Machine-learning estimates, not calculations

| formula | system | theory | hopping barrier for long-range diffusion [eV] |
|---|---|---|---|
| ZrO2 | +1 state of the Mo interstitial, monoclinic | surrogate r2SCAN | 2.84 |